All results below come from a machine-learned surrogate that estimates what the named method would give; none is a calculation or measurement. Some random noise has been added.

Property: interfacial work of separation (both surfaces relaxed, impurity retained by the one that binds it more strongly); system: K(110) on LaB₆(111) with 3.50 ML of H trapped beneath the film (remark: this method has passed no lab check, and failed one on pairs that react); ML-estimated r²SCAN+rVV10 value: 0.9 J m⁻².
With the ML-estimated r²SCAN+rVV10 functional, the relaxed interfacial work of separation for the Al(111)/B-ended HfB₂(0001) stack with 3.4 atoms of C per square nanometre between the layers (remark: this method has passed no lab check, and failed one on pairs that react) works out to 3.2 J m⁻².
Evaluating the Eb for neutral defects (energy released on pairing) for the Moᵢ–Zn_Ge pair in Ge with ML-estimated HSE06 hybrid DFT gives 1.2 eV.
With exchange and correlation described by ML-estimated HSE06 hybrid DFT, the binding energy (positive if they attract) (between neutral defects) for a Ge_La-Ta_i pair in rhombohedral AlLaO3 is 5.4 eV.
The table lists the ML-estimated HSE06 hybrid DFT association energy (neutral defects, energy cost of separating the pair) for a Cu–Zr defect pair (Cu$_\text{Si}$–Zr$_\text{i}$) in Si-I as 2.6 eV.
The ML-estimated r2SCAN meta-GGA prediction for the dopant segregation energy (best interface site relative to the semiconductor interior, negative if the interface is preferred) of Al occupying one Si site at the interface of Si(111) with an overlayer of Cr₃Ga (remark: an idealized interface) is about -1.61 eV.
The ML-estimated HSE06 hybrid DFT data give the pair binding energy (neutral charge states, negative if unbound) for ML MoS₂ containing a single Sr atom replacing Mo and the Mo monovacancy as nearest neighbours as 1.6 eV.
Note on an interface between Ni₅Ga₃ and Si(111) containing Te on a host lattice site (remark: an idealized interface): dopant segregation energy (best interface site relative to the semiconductor interior, negative if the interface is preferred) with ML-estimated r2SCAN meta-GGA is -1.2 eV.
ML-estimated HSE06 hybrid DFT binding energy E_b (isolated defects minus complex) for neutral defects for the tungsten-zirconium pair (W_Ge–Zr_Ge) in zinc-blende GeSi (F-43m, No. 216, modeled as an ordered alloy): about 1.02 eV.
In the case of an interstitial Nb atom at the interface between TaGe₂ (CrSi2 type) and Ge(110) (remark: an idealized interface), the minimum segregation energy (interface minus semiconductor interior, at the most favourable site) from ML-estimated r2SCAN meta-GGA is -2.9 eV.
Within the ML-estimated HSE06 hybrid DFT approximation, the E_bind (isolated defects minus complex) for neutral pair from neutral constituents for a defect pair of a Cu substitutional and Al at an interstitial site in diamond cubic silicon (Fd-3m) takes the value 3.19 eV.
